According to ML-DFT (r2SCAN), the (001) surface of Ga2Rh5 (Cmmm) has a surface energy γ of 2.0 J m⁻².